# Properties predicted by machine learning for materials that may not exist (not simulated directly)

Ag2YO4 (I4_1/a), Y–Ag exchange defect, charge: 0 | ML-r2SCAN meta-GGA | formation energy of a close antisite pair: 2.36 eV
SbSn4In3 (I-42m) | ML-r2SCAN+rVV10 | ΔE_f: 0.01 eV/atom
Cs2RuCl4F2 (C2/m) | ML-HSE06 hybrid DFT | predicted band gap: 2.25 eV
C10H2Cl4F3NO2 (P-1) | ML-HSE06 hybrid DFT | predicted band gap: 3.56 eV
MgSn3Ge4Te8 (P-43m), at 300 K | ML-r2SCAN+rVV10 | k_L (no isotope scattering): 1.00 W m⁻¹ K⁻¹
amorphous Ge69Si15Ga12Zr4 oxide | ML-r2SCAN+rVV10 (remark: a learned potential made the glass) | Young modulus: 49.6 GPa
BaMgAgIn (P-4) | ML-r2SCAN meta-GGA | ΔE_f: -0.30 eV/atom
V3Li2Sb (P4132) | ML-DFT (PBEsol) | compression modulus: 116 GPa